Rough figures, taken from calculations and perturbed at random

## 4H-SiC [P63mc], P on C's site next to S on C's site
approximate hybrid DFT (HSE06) results
binding energy (positive if they attract) (Fermi level at the valence band's top): -0.97 eV